Approximate values: calculated results with some random noise added.

If approximate hybrid DFT (HSE06) is used for Hf on La's site next to a vacancy of La in hexagonal La2O3 (P-3m1), the resulting transition level ε(0/+) measured down from the CBM is about 4.3 eV.
Within approximate hybrid DFT (HSE06), the transition level ε(2-/0) measured down from the CBM for Ca on La's site next to Mg on Al's site in rhombohedral LaAlO3 (R-3c) comes to about 4.87 eV.
System: the Vac_O defect in OZn; functional: approximate hybrid DFT (HSE06); transition level ε(0/2+) measured down from the CBM: 1.3 eV.
What does approximate hybrid DFT (HSE06) give for the transition level ε(+/2+) measured down from the CBM of the (Vac_O–Vac_O) defect complex in HfO₄Si (I4₁/amd, #141)? about 3.38 eV.
When the (C_O–Cl_O) defect complex in alpha-Al₂O₃ (remark: C_O–Cl_O(+5) may not be converged; C_O–Cl_O(+4) may not be converged; the host may rearrange around C_O–Cl_O(+4); the host may rearrange around C_O–Cl_O(+5)) is treated with approximate hybrid DFT (HSE06), the transition level ε(4+/5+) measured down from the CBM is about 6.73 eV.
The approximate hybrid DFT (HSE06) prediction for the transition level ε(0/+) measured down from the CBM of the (N_B–Hᵢ) defect complex in h-BN is about 2.29 eV.
The approximate hybrid DFT (HSE06) transition level ε(3-/2-) measured down from the CBM for the (La_Hf–Ti_Hf) defect complex in zircon-type HfO₄Si is 0.63 eV.
For C on N's site next to a vacancy of B in h-BN (P63/mmc) (remark: C_N–v_B(+1) can rearrange into a lower defect; C_N–v_B can rearrange into a lower defect), approximate hybrid DFT (HSE06) gives the transition level ε(-/+) measured down from the CBM as 2.6 eV.
In the case of interstitial H next to interstitial H in zinc-blende InP (F-43m), the transition level ε(0/2+) measured down from the CBM from approximate hybrid DFT (HSE06) is about 0.5 eV.
Our approximate hybrid DFT (HSE06) estimate of the transition level ε(+/2+) measured down from the CBM for the (La_Hf–W_Hf) defect complex in monoclinic HfO₂ (P2₁/c, #14) is about 5.04 eV.
For the transition level ε(0/+) measured down from the CBM for the (Cᵢ–Nᵢ) defect complex in Si (remark: at or just beyond a band edge in HSE06), the approximate hybrid DFT (HSE06) value is about 1.72 eV.
The value we adopt for the approximate hybrid DFT (HSE06) transition level ε(-/0) measured down from the CBM of F on S's site next to W on Mo's site in 2H-MoS2 (P63/mmc) is 0.23 eV.
Based on approximate hybrid DFT (HSE06), the transition level ε(-/0) measured down from the CBM for the (Sc_Si–Oᵢ) defect complex in 4H-CSi is estimated at 2.11 eV.
What does approximate hybrid DFT (HSE06) give for the transition level ε(-/0) measured down from the CBM of the (B_Ga–Li_Ga) defect complex in GaN? about 2.6 eV.
The short answer is that the approximate hybrid DFT (HSE06) transition level ε(4+/5+) measured down from the CBM for the (Lu_Hf–N_O) defect complex in monoclinic HfO₂ (remark: the host may rearrange around Lu_Hf–N_O(+5); Lu_Hf–N_O(+5) may not be converged; the host may rearrange around Lu_Hf–N_O(+4)) is about 5.5 eV.
